Provenance: each value below was estimated by a machine-learned model emulating the named method, and none was calculated or measured. Some random noise has been added.

For a substitutional Mo impurity at the Si site neighboring an interstitial vanadium atom in 3C-SiC, the pair binding energy (neutral pair from neutral constituents, positive if bound) expected from ML-HSE is 2.6 eV.
Method: ML-HSE; property: binding energy Eb (neutral defects, energy released on pairing); structure: the Ru_{i}-Mg_{Ge} associate in diamond-cubic germanium (Fd-3m); value: 2.0 eV.
Note that the ML-HSE binding energy (positive if they attract) (between neutral defects) for the vacancy-palladium pair (V(Ti)–Pd(i)) in tetragonal O3SrTi (I4/mcm) is about 7.5 eV.
The entry for a substitutional zinc atom at the junction of Au (fcc) and Ge (001) (remark: an idealized interface) records the ML-r²SCAN minimum segregation energy (interface minus semiconductor interior, at the most favourable site) as about -0.43 eV.
Result for the Pd (111)/La2O3 (0001) interface with an amount of chromium equivalent to 0.78 ML (remark: not checked against measurements), ML-r²SCAN level, relaxed work of adhesion: 1.1 J m-2.
Turning to Ag (001) in contact with corundum-structured Al2O3 (0001) across an interface containing hydrogen at a dose of 7.2e14 cm^-2 (remark: not checked against measurements), the ML-r²SCAN film-substrate work of separation (including relaxation, with the impurity remaining on the surface where it is more stable) amounts to about 0.2 J m-2.
The ML-HSE result for the binding energy (neutral pair from neutral constituents, positive if bound) of the phosphorus–hafnium complex (P_S–Hfᵢ) in 2H-tungsten disulfide (P6₃/mmc, No. 194) is 2.0 eV.
For a pair made of an oxygen-site vacancy and a barium dopant on an indium site (V_O–Ba_In) in cubic In2O3, the binding energy (positive if they attract) (between neutral defects) expected from ML-HSE is 3.3 eV.
The total neutral-cluster binding energy for a vacant site bordered by four Zn in substitutional positions in diamond-cubic germanium, according to ML-HSE, is 3.9 eV.
For the binding energy (positive if they attract) (between neutral defects) of Ru on Al's site next to Te on As's site in zinc-blende AlAs (F-43m), ML-HSE yields about 0.3 eV.
For a system consisting of B on Si's site next to interstitial Na in zinc-blende SiGe (F-43m, an ordered alloy), the ML-HSE binding energy (energy cost of separating the pair) for neutral defects is about 1.4 eV.
If ML-r²SCAN is used for substitutional nitrogen on the Ge site at the junction of Rh and Ge (110) (remark: an idealized interface), the resulting best-site segregation energy (interface minus semiconductor interior) is -1.2 eV.
Property: relaxed work of adhesion; system: corundum-structured In2O3 (11-20) covered first with titanium at 0.79 monolayer coverage and then with Pt (111) (remark: not checked against measurements); ML-r²SCAN value: about 4.10 J m-2.
The E_bind for neutral defects (positive means attraction) that ML-HSE assigns to the S_O–B_i pair in Si2N2O (Cmc2_1, No. 36) is 0.2 eV.
Here the interfacial work of separation for Pd (001) on RuO2 (100) with 0.45 ML of phosphorus between them (remark: not checked against measurements) is given by ML-r²SCAN as about 1.39 J m-2.
The ML-r2SCAN+rVV10 functional places the interfacial work of separation (both surfaces relaxed, impurity retained by the one that binds it more strongly) for In (101) bonded to B-terminated TaB2 (0001) with 4.0 atoms/nm² of hydrogen in between (remark: this method has passed no lab check, and failed one on pairs that react) at 1.16 J m-2.
According to ML-r2SCAN+rVV10, the relaxed separation energy per unit area for Au (111) on HfN (110) with chlorine impurities at 6.9e14 cm⁻² between them (remark: this method has passed no lab check, and failed one on pairs that react) equals 0.41 J m-2.
Turning to interstitial W paired with interstitial Nb in diamond-cubic germanium (Fd3̄m, cubic), the ML-HSE pairing energy (> 0 is attractive) for neutral defects amounts to 2.00 eV.
